Neural-network predictions.

## Pt4 Si1 Sr4 (P42/n)
ML-r²SCAN results
plasma frequency: 2.5 eV